Surrogate-model predictions for possibly hypothetical materials:

EuMn₄Al₈ in I4/mmm; ML-r²SCAN; mean interband ε″ (800–2500 nm): 41
Ga₀.₇₅In₀.₂₅As/Al₀.₆₂₅Ga₀.₃₇₅As₀.₉₃₇₅P₀.₀₆₂₅ heterojunction grown on InP(001); ML-HSE06+SOC; predicted energy gap of Al₀.₆₂₅Ga₀.₃₇₅As₀.₉₃₇₅P₀.₀₆₂₅: 1.5 eV
Sm4Mo4C3N in P1; ML-r²SCAN (remark: 4f moments left out); magnetization M: 0.00 μ_B/atom
Ra2HBr2F in C2/c; ML-r2SCAN+SOC; magnitude of the valence-band spin splitting: 0.0 meV
Tl₄GeS₄ in Cc; ML-r2SCAN+rVV10 shifted to the HSE06 gap; 589 nm birefringence: 0.14
ScNiAl in P6̄2m; ML-r²SCAN; ε_2^inter(0.5 eV): 55
SrRuH8 in I4mm, Ru vacancy; ML-HSE06 (remark: further charges may be stable); (1-/0) charge transition level below the CBM: 1.2 eV
MgH₁₀As₄O₁₆ in P1̄; ML-r2SCAN+U+rVV10 shifted to the HSE06 gap; Abbe value: 59
SrInBi in P4/nmm; ML-r2SCAN+rVV10; mass per unit volume: 6.6 g cm⁻³
CaCoC₃ in C2/m; ML-HSE06; electronic zero-frequency reflectivity R(0): 0.22
CaLaHfB₃N₆ in P1̄; ML-HSE06; predicted band gap including spin-orbit coupling: 3.3 eV
TiVRh2 in P63/mmc; ML-r²SCAN; lightness (L*): 82
Tl₃LaInAlCl₁₈ in P2₁2₁2; ML-HSE06; predicted band gap including spin-orbit coupling: 2.6 eV
In(SeH)Se in Pc; ML-r2SCAN+SOC; spin-splitting coefficient α_VB: 0.166 eV Å
ScSbS₄ in C2/m; ML-r2SCAN+rVV10; ΔE_f with SOC: -1.0 eV/atom
CoAu6Ca in P4/mmm; ML-r²SCAN; spin polarisation P(E_F): -7 %
SnSe in Pnma, oxygen-on-tin substitution; ML-HSE06 (remark: further charges may be stable); (1-/0) charge transition level below the CBM: 0.7 eV
Hf₃ScNi₂ in P4mm; ML-r²SCAN; mean interband ε″ (800–2500 nm): 36
a-Sb₇₂Te₂₈; ML-r2SCAN+rVV10 (remark: a learned potential made the glass); average nearest-neighbor bond length: 2.90 angstrom
Hf₃O₂N in P3̄m1; ML-r²SCAN; energy of the lowest plasmon mode: 6 eV
Cd5In2Te8 in I-4m2; ML-r2SCAN+rVV10 and r2SCAN; hydrostatic d coefficient magnitude: 0.0 pC/N
cubic DyH₂ (111)/cubic BeS (110) interface; ML-r2SCAN+rVV10; d_min (film–substrate): 1.6 angstrom
Ti₂Ni₂Sn in P4₂/mnm; ML-r²SCAN; ε_2^inter(0.5 eV): 51
CsSr(NO₂)₃ in Cm; ML-r²SCAN; maximum e_33 over all directions: 0.1 C m⁻²